InAs<sub>0.75</sub>P<sub>0.0625</sub>Sb<sub>0.1875</sub>/In<sub>0.0625</sub>Al<sub>0.9375</sub>As<sub>0.5625</sub>Sb<sub>0.4375</sub> interface on ZnTe(110) by ML-HSE06 with spin–orbit coupling (remark: this method failed a lab check) => VBO (first layer − the second layer) 0.2 eV
Ga<sub>0.125</sub>In<sub>0.875</sub>P/Ga<sub>0.0625</sub>In<sub>0.9375</sub>P interface on InP(001) by ML-HSE06 with spin–orbit coupling (remark: this method failed a lab check) => VBO (first layer − the second layer) 0.0 eV
In0.3125Al0.6875N/GaN on Al0.1875Ga0.8125N(10−10) by ML-HSE06 with spin–orbit coupling (remark: this method failed a lab check) => VBO (first layer − the second layer) 0.0 eV
AlSb/Hg<sub>0.1875</sub>Zn<sub>0.4375</sub>Mg<sub>0.375</sub>Se interface on AlAs<sub>0.4375</sub>Sb<sub>0.5625</sub>(001) by ML-HSE06 with spin–orbit coupling (remark: this method failed a lab check) => VBO (first layer − the second layer) 1.4 eV
Al0.125Ga0.875Sb/In0.1875Al0.8125As0.6875Sb0.3125 on InAs(001) by ML-HSE06 with spin–orbit coupling (remark: this method failed a lab check) => VBO (first layer − the second layer) 0.6 eV
Ge<sub>0.71875</sub>Si<sub>0.28125</sub>/Ge<sub>0.78125</sub>Si<sub>0.21875</sub> interface on Ge(110) by ML-HSE06 with spin–orbit coupling (remark: this method failed a lab check) => VBO (first layer − the second layer) 0.0 eV
AlSb<sub>0.875</sub>As<sub>0.125</sub>/GaSb<sub>0.8125</sub>As<sub>0.1875</sub> interface on GaSb(001) by ML-HSE06 with spin–orbit coupling (remark: this method failed a lab check) => VBO (first layer − the second layer) -0.5 eV
Al<sub>0.25</sub>Ga<sub>0.75</sub>As<sub>0.6875</sub>P<sub>0.3125</sub>/In<sub>0.1875</sub>Al<sub>0.3125</sub>Ga<sub>0.5</sub>As interface on GaAs(001) by ML-HSE06 with spin–orbit coupling (remark: this method failed a lab check) => VBO (first layer − the second layer) -0.1 eV